Compound	Symmetry	Theory	Remark	Maximum zone-center phonon frequency (no LO-TO splitting) [1/cm]
Bi2Fr3Br9	P-3m1	ML-r2SCAN+rVV10	without LO-TO splitting	182
Ti2HgCaO6	C2/c	ML-DFT (r2SCAN)	without LO-TO splitting	832
NbAgO3	R-3	ML-r2SCANh	without LO-TO splitting	793
YNdRb4Fr2F12	P21	ML-DFT (r2SCAN)	without LO-TO splitting	465
ScNbO3	P1	ML-DFT (r2SCAN)	without LO-TO splitting	682
Cu2K2TeO6	C2/m	ML-DFT (r2SCAN)	without LO-TO splitting	651
ZnMnO5Te	Cc	ML-r2SCAN+U	without LO-TO splitting	777
PuMn3Br7Cl2	Cc	ML-r2SCAN+U+rVV10	without LO-TO splitting	245
HfP4Se6S6	P4/mcc	ML-DFT (r2SCAN)	without LO-TO splitting	599
AlYBi2O6	P21/c	ML-DFT (r2SCAN)	without LO-TO splitting	638
ZnIn2Te2S2	C2	ML-r2SCAN+rVV10	without LO-TO splitting	303
TaSrF7	P21/m	ML-PBE0	without LO-TO splitting	668
RuRbCl6	R-3m	ML-r2SCAN+rVV10	without LO-TO splitting	359
NaIF6	R-3	ML-PBE0	without LO-TO splitting	568
Cd2Al8Sb8SeS	R-3m	ML-r2SCAN+rVV10	without LO-TO splitting	415
Ba3H5Cl	Cmcm	ML-DFT (r2SCAN)	without LO-TO splitting	1076
FeNa2TeO6	F222	ML-r2SCAN+U	without LO-TO splitting	755
Cu2Mn3Sb6S13	Pca21	ML-r2SCAN+rVV10	without LO-TO splitting	344
PtScAs	Pmmm	ML-DFT (r2SCAN)	without LO-TO splitting	259
V2Ni2O7	C2/c	ML-DFT (r2SCAN)	without LO-TO splitting	965
WTeO6	R-3	ML-DFT (r2SCAN)	without LO-TO splitting	968
Ba2Si	Pnma	ML-DFT (r2SCAN)	without LO-TO splitting	199
Ag3AuF6	R-3c	ML-DFT (r2SCAN)	without LO-TO splitting	499
GaKSiO4	P31c	ML-r2SCANh	without LO-TO splitting	1091